Surrogate-model predictions

Pm-3m NdZn(100) grown on P3<sub>1</sub>12 V<sub>6</sub>C<sub>5</sub>(0001) was studied in surrogate r2SCAN+rVV10, where its W<sub>sep</sub> equals 3.81 J/m².
P4/mmm BaNb<sub>4</sub>O<sub>6</sub>(001) grown on Fm-3m Co(111) was studied in surrogate r2SCAN+rVV10, where its W<sub>sep</sub> equals 1.77 J/m².
Within surrogate r2SCAN+rVV10, I4/m Ti<sub>4</sub>O<sub>5</sub>(100) grown on Pnnm CaBr<sub>2</sub>(110) (remark: this method failed a lab check: work of separation) is found to have a W<sub>sep</sub> of 0.74 J/m².
P6<sub>3</sub>/mmc NiSb(10-10) grown on P4/mmm MnPd(001) was studied in surrogate r2SCAN+rVV10, where its W<sub>sep</sub> equals 2.59 J/m².
Within surrogate r2SCAN+rVV10, I4/mcm Ir<sub>3</sub>Si(110) grown on Cmcm ZrSi<sub>2</sub>(021) is found to have a W<sub>sep</sub> of 5.03 J/m².
Within surrogate r2SCAN+rVV10, Fm-3m Al(110) grown on R-3m PdCoO<sub>2</sub>(0001) is found to have a W<sub>sep</sub> of 4.94 J/m².
Pm-3m ZrRu(111) on Fm-3m K2Pt(111) was studied in surrogate r2SCAN+rVV10 (remark: this method failed a lab check: work of separation), where its W<sub>sep</sub> equals 1.86 J/m².
Within surrogate r2SCAN+rVV10, P6<sub>3</sub>/mmc Ru<sub>2</sub>B<sub>3</sub>(10-10) grown on Fm-3m LaS(100) is found to have a W<sub>sep</sub> of 2.32 J/m².
Within surrogate r2SCAN+rVV10, Pm-3m YAg(100) grown on P-6m2 WC(10-10) is found to have a W<sub>sep</sub> of 4.07 J/m².
Bi(0001) bonded to TiAl-terminated Ti<sub>3</sub>AlN(001) was studied in surrogate r2SCAN+rVV10 (remark: this method has passed no lab check, and failed one on pairs that react), where its W<sub>sep</sub> equals 1.13 J/m².
P6<sub>3</sub>mc AlN(0001)B grown on F-43m SiC(111)A was studied in surrogate r2SCAN+rVV10, where its W<sub>sep</sub> equals 7.13 J/m².
Pm-3m HoTl(110) on P63/mmc Sr(10-10) was studied in surrogate r2SCAN+rVV10, where its W<sub>sep</sub> equals 1.4 J/m².
Within surrogate r2SCAN+rVV10, Sc(0001) bonded to LiCl(110) (remark: this method failed a lab check: a work of adhesion's change between two substrates) is found to have a W<sub>sep</sub> of 0.89 J/m².
P6<sub>3</sub>/mmc Sr(10-11) grown on Fd-3m LaRh<sub>2</sub>(110) was studied in surrogate r2SCAN+rVV10, where its W<sub>sep</sub> equals 2.15 J/m².
P6<sub>3</sub>/mmc Ti<sub>3</sub>SiC<sub>2</sub>(0001) grown on Fd-3m Fe<sub>3</sub>O<sub>4</sub>(111) was studied in surrogate r2SCAN+rVV10, where its W<sub>sep</sub> equals 4.41 J/m².
Fm-3m SrF<sub>2</sub>(110) grown on P4/nmm NaMgAs(101) was studied in surrogate r2SCAN+rVV10, where its W<sub>sep</sub> equals 0.89 J/m².